{"formula": "Zr6RuPt", "sg": "I4/mmm", "xc": "ML-r²SCAN", "modulus of rigidity [GPa]": 53}